Rough figures, taken from calculations and perturbed at random.

The value we adopt for the approximate r2SCAN segregation energy at the most favourable site of the Ag host with Ta solute at T = 500 K is about -0.43 eV.
If approximate HSE06 is used for B on Si's site next to P on Si's site in HfSiO4 (I41/amd), the resulting Eb (> 0 is attractive) for neutral defects is 5.47 eV.
Method: approximate HSE06; property: Eb (> 0 is attractive) for neutral defects; structure: the vacancy-N pair (V_Ga–N_As) in cubic GaAs (remark: v_Ga can rearrange into a lower defect); value: 0.26 eV.
What does approximate r2SCAN give for the segregation energy at the most favourable site of the Ir host with Ge solute at T = 600 K? about -1.24 eV.
Here the metastable transition level ε(2+/1+) measured down from the CBM for the H-Cl pair (Hᵢ–Cl_Se) in zinc-blende ZnSe (No. 216) (remark: Cl_Se–H_i(+2) is lower with its parts further apart) is given by approximate HSE06 as about 0.56 eV.
What does approximate r2SCAN give for the work of separation with slabs frozen at the interface geometry of crystalline MoN on amorphous HfSiO4 with 7 O/nm² between them (remark: a learned potential made the glass)? 1.8 J/m^2.
In the case of In in place of Ge or Si at the interface of Si0.75Ge0.25 on Si(110) (1.19×10¹⁴ per cm²) (remark: the alloy is an ordered stand-in), the E_seg (relative to bulk Si₀.₇₅Ge₀.₂₅) from approximate r2SCAN is 0.0 eV.
As for Pt migration by the interstitial mechanism in Al2O3 (R-3c, corundum, charge +2, unpaired electrons: 2) (remark: If the spin changes on the way, to 0 unpaired electrons, the barrier in r2SCAN could be as low as 1.50 eV; If the spin changes on the way, to 0 unpaired electrons, the barrier in HSE06 could be as low as 1.47 eV), the E_mig for 3D diffusion with approximate HSE06 comes out at 2.44 eV.
Entry for W Σ3(111) GB + H (interstitial, site 1): approximate r²SCAN (Ansatz, on a learned potential's structure, mesh ang: 32) segregation energy per defect = -1.3 eV.
For the H-Mg pair (Hᵢ–Mg_Si) in 4H-SiC (No. 186), the Eb (> 0 is attractive) for (Mg_Si–Hᵢ)¹⁺ from Mg_Si⁰ + Hᵢ¹⁺ at the approximate r2SCAN level of theory is about 1.70 eV.
This section concerns the Ta host with Si solute at T = 650 K, whose grain-boundary segregation free energy ΔG_seg in approximate r2SCAN is -1.50 eV.
Next is C on O's site next to Ca on Hf's site in monoclinic HfO2 (P21/c), where approximate r2SCAN puts the lowest energy found at a separation of 4.45 Å relative to the nearest-neighbor pair (charge state -4) at -1.05 eV.
With approximate HSE06, the E_mig for 3D diffusion for Ta migration by the interstitial mechanism in AlAs (F-43m, zinc-blende, charge +2, unpaired electrons: 3) (remark: If the spin changes on the way, to 1 unpaired electrons, the barrier in r2SCAN could be as low as 2.27 eV; If the spin changes on the way, to 1 unpaired electrons, the barrier in HSE06 could be as low as 2.34 eV) is about 2.25 eV.
The value we adopt for the approximate r²SCAN+rVV10 W_sep of a film of tetragonal HfSiS (001) on InSe (0001) [P6̄m2] (remark: this method failed a lab check: work of separation) is about 0.80 J/m^2.
What does approximate HSE06 give for the Eb (> 0 is attractive) for neutral defects of the Zr-Ca pair (Zr_Ga–Ca_Ga) in β-Ga₂O₃? about 3.5 eV.
With the approximate HSE06 functional, the Eb (> 0 is attractive) for neutral defects for the Zr-Al pair (Zr_Y–Al_Y) in cubic Y₂O₃ works out to 0.4 eV.
